# Approximate values from a learned model for known or invented materials

SnAuTe in P6_3/mmc, No. 194, neutral missing Sn atom, Sn-rich regime
functional: ML-r²SCAN
defect formation energy: 0.39 eV

YZr4N6 in C2/m, No. 12, neutral missing N atom, N-rich regime
functional: ML-r²SCAN
defect formation energy: 3.71 eV

TiSe in Pnma, neutral Se vacancy, Se-rich
functional: ML-r2SCAN+rVV10
defect formation energy: 4.43 eV

FrSr3Ir6O19 in R3, No. 146, neutral missing Fr atom, Fr-rich regime
functional: ML-r²SCAN
defect formation energy: 4.40 eV

Cu2HfO3 in P4/nmm, No. 129, neutral missing O atom, O-rich regime
functional: ML-r²SCAN
defect formation energy: 4.06 eV

Cu4MgO3 in Pc, No. 7, neutral missing O atom, O-rich regime
functional: ML-r²SCAN
defect formation energy: 3.07 eV

Mg4Zn5Au3 in Cmcm, neutral Au vacancy, Au-rich
functional: ML-r²SCAN
defect formation energy: 1.47 eV

Sr2LaAg in Pnma, No. 62, neutral missing Sr atom, Sr-rich regime
functional: ML-r²SCAN
defect formation energy: 1.38 eV